ML-r²SCAN gives CeMg4Zn2CN2F13 [P1] an electron effective mass m* of 33 mₑ.